Surrogate-model predictions

compound, space group, system, theory, remark, result
diamond (carbon), -, nitrogen substitutional complexed with a zinc substitutional, ML-predicted hybrid DFT (HSE06), shallow levels aren't counted, E_c − ε(0/-) 3.53 eV
2H-tungsten diselenide, "P6₃/mmc, No. 194", lutetium replacing tungsten complexed with tin replacing tungsten, ML-hybrid DFT (HSE06), shallow levels aren't counted, E_c − ε(0/-) 1.1 eV
gallium nitride, -, iron replacing gallium complexed with tungsten replacing gallium, ML-predicted hybrid DFT (HSE06), shallow levels aren't counted, E_c − ε(2+/+) 1.36 eV
HZO, "Pc, No. 7", "germanium replacing hafnium complexed with lithium replacing zirconium, ordered alloy phase", ML-estimated hybrid DFT (HSE06), shallow levels aren't counted, E_c − ε(+/0) 4.85 eV
bixbyite yttrium oxide, -, manganese replacing yttrium complexed with sulfur replacing oxygen, ML-estimated hybrid DFT (HSE06), shallow levels aren't counted, E_c − ε(3+/2+) 4.55 eV
sinoite (disilicon dinitride oxide), -, barium replacing silicon complexed with cadmium replacing silicon, ML-estimated hybrid DFT (HSE06), shallow levels aren't counted, E_c − ε(3-/4-) 2.81 eV
α-Al2O3, R-3c, vacancy of Al next to a vacancy of Al, ML-hybrid DFT (HSE06), shallow levels aren't counted, E_c − ε(2+/+) 7.32 eV
cubic boron arsenide, -, arsenic-on-boron antisite defect complexed with phosphorus replacing arsenic, ML-hybrid DFT (HSE06), shallow levels aren't counted, E_c − ε(+/0) 0.77 eV
cubic indium oxide, -, hafnium replacing indium complexed with the indium vacancy, estimated hybrid DFT (HSE06), shallow levels aren't counted, E_c − ε(2+/+) 2.11 eV
hexagonal La2O3, P-3m1, Ga on La's site next to Zn on La's site, surrogate hybrid DFT (HSE06), shallow levels aren't counted, E_c − ε(2+/+) 4.83 eV
monoclinic gallium oxide, -, magnesium replacing gallium complexed with tellurium replacing oxygen, ML-hybrid DFT (HSE06), shallow levels aren't counted, E_c − ε(3+/+) 2.81 eV
rutile titanium dioxide, -, barium replacing titanium complexed with chlorine replacing oxygen, ML-predicted hybrid DFT (HSE06), shallow levels aren't counted, E_c − ε(+/-) 2.39 eV
hafnium oxide, "Pca2₁, No. 29", tungsten replacing hafnium complexed with tungsten replacing hafnium, ML-hybrid DFT (HSE06), shallow levels aren't counted, E_c − ε(4+/3+) 3.42 eV
quartz-type germanium dioxide, -, manganese replacing germanium complexed with the oxygen vacancy, estimated hybrid DFT (HSE06), shallow levels aren't counted, E_c − ε(+/0) 2.28 eV
α-beryllium oxide, -, barium replacing beryllium complexed with the beryllium self-interstitial, ML-predicted hybrid DFT (HSE06), shallow levels aren't counted, E_c − ε(2+/0) 3.31 eV